Surrogate-model predictions for known or invented materials.

ML-r²SCAN run on Na8Ga12Sn15Ge5 (space group R-3m) finished: electron-phonon resistivity at 300 K = 83 μΩ·cm
ML-r²SCAN run on AlRb4N3 (space group P-3m1, No. 164) finished: electron-phonon resistivity at 300 K = 45 μΩ·cm
ML-r²SCAN run on Ca2Zn4Fe3Pd5Pt2 (space group P-1, No. 2) finished: electron-phonon resistivity at 300 K = 26 μΩ·cm
ML-r²SCAN run on Hf2Ga2N (space group I-42d, No. 122) finished: electron-phonon resistivity at 300 K = 44 μΩ·cm
ML-r²SCAN run on LaMgAl (space group P-62m, No. 189) finished: electron-phonon resistivity at 300 K = 73 μΩ·cm
ML-PBEsol with spin–orbit coupling run on BaMgSnBi (space group P31m, No. 157) finished: electron-phonon resistivity at 300 K = 75 μΩ·cm
ML-r²SCAN run on Bi3Sb2Te (space group Immm, No. 71) finished: electron-phonon resistivity at 300 K = 27 μΩ·cm
ML-PBEsol run on Al2Fe7Co2Au8 (space group Cmm2, No. 35) finished: electron-phonon resistivity at 300 K = 15 μΩ·cm
ML-PBEsol with spin–orbit coupling run on Sc3FeZn2 (space group P-3m1) finished: electron-phonon resistivity at 300 K = 44 μΩ·cm
ML-PBEsol run on Ni5Pt3 (space group Cmmm) finished: electron-phonon resistivity at 300 K = 4.2 μΩ·cm
ML-PBEsol run on PuTe2 (space group P4/nmm, No. 129) finished: electron-phonon resistivity at 300 K = 41 μΩ·cm
ML-r²SCAN run on Hf10Si5Sn3Ge2 (space group P4mm, No. 99) finished: electron-phonon resistivity at 300 K = 23 μΩ·cm